Estimates, from a fitted model

For each compound: ML-estimated static dielectric constant ε(0); ML-estimated highest phonon frequency [cm-1]
AgBr0.95F0.05 12 111
AgGeN 12 790
Sc0.2Fe1.8NiO4 (Fd-3m, cubic) 15 693
AsFO2 (Pm-3m, cubic) 10 950
EuNaP 16 224
AlMnO5Ta 14 894
Ba2HoNb0.7Ta0.3Ce0.018O6.036 38 820
Al2Ga4NiO10 10 799
Ba3Cl8Zn 8 268
Ti0.36Fe2.64O4 21 692
K2Al2Ru2O7 8 865
CS3Zn 10 1179
GdS6TaTi 40 401
Ba3Li6V4Ge3O22 10 943
Gd2NiS4 21 368
BO3Pr 14 1273
CeMnO6Ta 30 794
Ca5Nb4O15 (P-3m1, trigonal) 44 868
Ge0.95In0.05 18 293
K6NiO4 8 545
Eu4O15Sc3Sm3 21 648
AgLiMoS4 9 511
NaGdNiWO6 19 833
W0.9Mo0.1O2 20 756
B3Eu4LaO10 11 1121
Ba2InNb0.98P0.02La0.036O6.054 30 804
Immm KBiF4 16 407
KSc(IO3)4 12 828
Cd2Te3O8 16 718
Fe0.98Mg0.02CO3 8.0 1444
DyO3Rh 15 644
CaGd2O4 22 620